Surrogate-model predictions

Task: estimate the estimated r²SCAN+rVV10 result for ZrRu(110) [Pm-3m] with a MoB(001) [I4_1/amd] overlayer.
Answer: work of separation 4.69 J/m²

Task: estimate the estimated r²SCAN+rVV10 result for Si3N4(10-10) [P6_3/m] with a ScNi2(110) [Fd-3m] overlayer (remark: this method failed a lab check: work of separation).
Answer: work of separation 3.35 J/m²

Q: What does estimated r²SCAN+rVV10 give for TiO2(101) [I4_1/amd] with a NbRu(101) [P4/mmm] overlayer (remark: this method failed a lab check: work of separation)?
A: The work of separation is 2.1 J/m².

Task: estimate the estimated r²SCAN+rVV10 result for Mg(0001)/WSi2(110) (remark: this method has passed no lab check, and failed one on pairs that react).
Answer: work of separation 2.1 J/m²

Q: What does estimated r²SCAN+rVV10 give for TaB2(10-11) [P6/mmm] with a LaCu2(10-11) [P6/mmm] overlayer?
A: The work of separation is 2.57 J/m².

Task: estimate the estimated r²SCAN+rVV10 result for Li(110) [Im-3m] with a ZrSi2(001) [Cmcm] overlayer.
Answer: work of separation 1.82 J/m²

Q: What does estimated r²SCAN+rVV10 give for Ti2GaC(0001) [P6_3/mmc] with a NdPt2(110) [Fd-3m] overlayer?
A: The work of separation is 4.26 J/m².

Q: What does estimated r²SCAN+rVV10 give for Pm-3m HoTl(110) on Fd-3m YRh2(110)?
A: The work of separation is 3.33 J/m².

Q: What does estimated r²SCAN+rVV10 give for NdAlO3(01-12) [R-3c] with a SrRuO3(010) [Pnma] overlayer (remark: this method failed a lab check: work of separation)?
A: The work of separation is 2.67 J/m².

Task: estimate the estimated r²SCAN+rVV10 result for In(101)/Ti-terminated Ti2SnC(0001) (remark: this method has passed no lab check, and failed one on pairs that react).
Answer: work of separation 3.13 J/m²

Q: What does estimated r²SCAN+rVV10 give for F-43m AlP(100) on P-4m2 Ga2AsP(100) [zincblende (110)]?
A: The work of separation is 1.35 J/m².

Task: estimate the estimated r²SCAN+rVV10 result for Fd-3m C(111) on Fm-3m KCl(110).
Answer: work of separation 0.19 J/m²

Task: estimate the estimated r²SCAN+rVV10 result for ThCu2P2(0001) [P-3m1] with a Na2S(111) [Fm-3m] overlayer.
Answer: work of separation 0.49 J/m²

Q: What does estimated r²SCAN+rVV10 give for BiOCl(001) [P4/nmm] with a GaAs(110) [F-43m] overlayer?
A: The work of separation is 0.25 J/m².

Task: estimate the estimated r²SCAN+rVV10 result for Cu3Au(111)/tetragonal zirconia-type ZrO2(001) (remark: this method failed a lab check: a work of adhesion's change between two substrates).
Answer: work of separation 0.83 J/m²

Q: What does estimated r²SCAN+rVV10 give for P-3m1 PtSe2(0001) on Pm-3m Ca3SnO(110) (remark: this method failed a lab check: work of separation)?
A: The work of separation is 0.98 J/m².